Task: estimate the ML-r2SCAN meta-GGA result for Ge-Si-B-O glass (cation ratio Ge:Si:B = 80:11:9) (remark: a learned potential made the glass).
Answer: static dielectric constant 5.2

Task: estimate the ML-r2SCAN+rVV10 result for the V2AlC(0001)/ScPd3(111) interface, coincidence cell 4 (remark: this method failed a lab check).
Answer: work of separation 4.6 J/m²

Q: What does ML-r2SCAN+rVV10 with HSE06 band edges give for Rh(111)/SnO2-ended BaSnO3(001) (cubic perovskite type)?
A: The electron barrier is 0.3 eV.

Q: What does ML-r2SCAN meta-GGA give for Cu4LaRh5 in #123?
A: The predicted band gap is 0.0 eV.

Q: What does ML-r2SCAN+rVV10 give for the Sb(0001)/1L-MoSSe (S side down) contact?
A: The unrelaxed work of separation is 0.3 J/m².

Task: estimate the ML-r2SCAN meta-GGA result for Cs3Tl(SO4)2 in P-3m1.
Answer: static dielectric constant 12

Q: What does ML-r2SCAN with hybrid band edges give for amorphous Ga0.9Y0.1O1.5 in contact with Si (remark: a learned potential made the glass; this method failed a lab check)?
A: The electron barrier is -0.3 eV.

Q: What does ML-DFT (PBEsol) give for CaIn9 in #186?
A: The formation energy is -0.1 eV per atom.

Q: What does an ML model of a learned potential give for Si-Se-S-Ga glass (16 at.% Se, 16 at.% S and 13 at.% Ga, balance Si)?
A: The density is 3.4 g/cm³.

Task: estimate the ML-HSE06 + spin-orbit coupling result for In0.3125Ga0.6875As/In0.0625Al0.9375As on In0.232Ga0.768As(001) (remark: this method failed a lab check).
Answer: electron barrier from the first layer into the second 0.5 eV

Q: What does ML-r2SCAN+U give for GaInMnO8Sr3 in #38 (T = 300 K)?
A: The isotopically pure lattice thermal conductivity is 4 W/(m K).

Task: estimate the ML-r2SCAN meta-GGA result for MnMo12Sn3W8 in #215.
Answer: plasma frequency 3.5 eV

Q: What does ML-r2SCAN meta-GGA give for AuBa5Ni in #15?
A: The formation energy is -0.2 eV per atom.

Q: What does ML-r2SCAN meta-GGA give for Ca3MgPt2 in #77?
A: The plasma frequency is 2.8 eV.

Task: estimate the ML-optB86b-vdW result for As2Fr2GaLi in #72.
Answer: predicted band gap 0.8 eV

Q: What does ML-r2SCAN+U give for F18Fr7InPu2 in #14 (remark: without LO-TO splitting)?
A: The highest zone-center phonon frequency is 525 cm⁻¹.